Formula  Space group  Case  Theory  Remark  Result
tetragonal La$_2$Cu$_2$Sn  P4/mbm  -  ML-r2SCAN+rVV10  -  shear modulus 25.1 GPa
1L-InSe contacted by In(101)  -  -  ML-r2SCAN+rVV10 with HSE06 band edges  this method failed a lab check  electron barrier 0.11 eV
triclinic Sc$_2$Ta$_4$Zn$_2$Ga$_4$O$_{21}$(100) slab  P1  from the bulk band edges  ML-r2SCAN  -  ionization potential 7.24 eV
BaPdGa5  P4/mmm  neutral Ga vacancy, Ga-rich  ML-r2SCAN  -  formation energy 0.36 eV